- Al0.125Ga0.875As0.625P0.375/Al0.5In0.5As, coherently strained to (001)-oriented GaP: ML-HSE06+SOC predicted bandgap of In0.5Al0.5As 1.16 eV
- Ge0.9375Si0.0625/Ge0.84375Si0.15625, coherently strained to (001)-oriented Si0.5Ge0.5: ML-HSE06+SOC predicted bandgap of Si0.15625Ge0.84375 0.78 eV
- In0.25Ga0.75As0.3125Sb0.6875/AlSb0.9375As0.0625, coherently strained to (001)-oriented InP: ML-HSE06+SOC predicted bandgap of AlAs0.0625Sb0.9375 1.13 eV
- AlAs/Al0.375Ga0.625As0.0625P0.9375 on AlAs(001): ML-HSE06+SOC predicted bandgap of Al0.375Ga0.625As0.0625P0.9375 1.72 eV
- Ga0.0625In0.9375As/AlSb0.625As0.375, coherently strained to (001)-oriented InP: ML-HSE06+SOC predicted bandgap of AlAs0.375Sb0.625 1.40 eV
- Al0.5Ga0.5P0.25Sb0.75/In0.9375Al0.0625As0.5625Sb0.4375, coherently strained to (001)-oriented ZnTe: ML-HSE06+SOC predicted bandgap of In0.9375Al0.0625As0.5625Sb0.4375 0.169 eV
- In0.125Al0.4375Ga0.4375N/AlN, coherently strained to (0001)-oriented GaN: ML-HSE06+SOC predicted bandgap of AlN 5.07 eV
- In0.75Ga0.25As0.5P0.5/ZnTe0.75S0.25, coherently strained to (001)-oriented InP: ML-HSE06+SOC predicted bandgap of ZnS0.25Te0.75 1.81 eV
- GaP0.6875As0.3125/GaAs0.125P0.625Sb0.25, coherently strained to (110)-oriented GaP: ML-HSE06+SOC predicted bandgap of GaAs0.125P0.625Sb0.25 1.02 eV
- In0.5Al0.5As/AlSb on InP(110): ML-HSE06+SOC predicted bandgap of AlSb 0.92 eV
- In0.4375Al0.5Ga0.0625Sb/In0.25Ga0.75As0.5625Sb0.4375, coherently strained to (110)-oriented GaSb: ML-HSE06+SOC predicted bandgap of In0.25Ga0.75As0.5625Sb0.4375 0.237 eV
- Ga0.3125In0.6875As/In0.25Ga0.75As0.5Sb0.5, coherently strained to (001)-oriented InP: ML-HSE06+SOC predicted bandgap of In0.25Ga0.75As0.5Sb0.5 0.523 eV
- In0.75Al0.25P0.9375Sb0.0625/In0.5625Al0.125Ga0.3125As0.5P0.5 on GaAs(110): ML-HSE06+SOC predicted bandgap of In0.5625Al0.125Ga0.3125As0.5P0.5 1.41 eV
- Al0.0625Ga0.9375As0.8125P0.1875/GaSb0.9375As0.0625, coherently strained to (001)-oriented GaAs: ML-HSE06+SOC predicted bandgap of GaAs0.0625Sb0.9375 0.542 eV
- In0.25Ga0.75P/In0.125Al0.875As on GaAs(001): ML-HSE06+SOC predicted bandgap of In0.125Al0.875As 1.87 eV
- Ge0.90625Si0.09375/In0.0625Al0.25Ga0.6875As, coherently strained to (001)-oriented Ge: ML-HSE06+SOC predicted bandgap of In0.0625Al0.25Ga0.6875As 1.46 eV
- Cd0.125Zn0.875Se/GaSb0.375As0.625, coherently strained to (001)-oriented In0.25Al0.75P: ML-HSE06+SOC predicted bandgap of GaAs0.625Sb0.375 0.84 eV
- Cd0.4375Zn0.5625Se/Ga0.9375In0.0625As, coherently strained to (001)-oriented GaP0.3125Sb0.6875: ML-HSE06+SOC predicted bandgap of In0.0625Ga0.9375As 0.620 eV
- In0.375Ga0.625As0.6875Sb0.3125/In0.4375Al0.5625P0.625Sb0.375, coherently strained to (001)-oriented GaSb: ML-HSE06+SOC predicted bandgap of In0.4375Al0.5625P0.625Sb0.375 1.22 eV
- Si0.71875Ge0.25Sn0.03125/Ge0.09375Si0.90625, coherently strained to (001)-oriented InP: ML-HSE06+SOC predicted bandgap of Si0.90625Ge0.09375 0.401 eV
- GaN/Zn0.625Mg0.375O, coherently strained to (0001)-oriented ZnO: ML-HSE06+SOC predicted bandgap of Mg0.375Zn0.625O 3.51 eV
- GaAs/Mg0.4375Cd0.5625S, coherently strained to (001)-oriented GaAs: ML-HSE06+SOC predicted bandgap of Cd0.5625Mg0.4375S 2.92 eV
- MgS/In0.75Al0.25P on In0.75Al0.25As(110): ML-HSE06+SOC predicted bandgap of In0.75Al0.25P 1.42 eV
- GaSb0.625As0.375/Cd0.9375Zn0.0625Se, coherently strained to (110)-oriented In0.423Ga0.577As: ML-HSE06+SOC predicted bandgap of Zn0.0625Cd0.9375Se 1.38 eV
- Ga0.5625Al0.4375As/Al0.875Ga0.125As0.625Sb0.375, coherently strained to (001)-oriented In0.125Ga0.875As: ML-HSE06+SOC predicted bandgap of Al0.875Ga0.125As0.625Sb0.375 1.35 eV
- GaP/GaP0.75As0.25, coherently strained to (110)-oriented AlAs0.0625P0.9375: ML-HSE06+SOC predicted bandgap of GaAs0.25P0.75 2.08 eV
- Al0.25Ga0.75As0.25Sb0.75/InAs on AlAs0.5Sb0.5(001): ML-HSE06+SOC predicted bandgap of InAs 0.335 eV
- Ge0.15625Si0.84375/Ga0.3125Al0.6875As, coherently strained to (001)-oriented Si0.75Ge0.25: ML-HSE06+SOC predicted bandgap of Al0.6875Ga0.3125As 1.52 eV
- InP0.25As0.75/Ga0.625Al0.375Sb, coherently strained to (110)-oriented InP: ML-HSE06+SOC predicted bandgap of Al0.375Ga0.625Sb 0.77 eV
- Cd0.125Zn0.875Se/Ge0.625Si0.375, coherently strained to (001)-oriented AlP: ML-HSE06+SOC predicted bandgap of Si0.375Ge0.625 0.89 eV
- In0.5Al0.0625Ga0.4375As/InP0.25As0.75, coherently strained to (001)-oriented GaSb: ML-HSE06+SOC predicted bandgap of InAs0.75P0.25 0.434 eV
- In0.1875Al0.6875Ga0.125As/In0.6875Al0.25Ga0.0625As0.9375P0.0625, coherently strained to (001)-oriented GaSb: ML-HSE06+SOC predicted bandgap of In0.6875Al0.25Ga0.0625As0.9375P0.0625 0.631 eV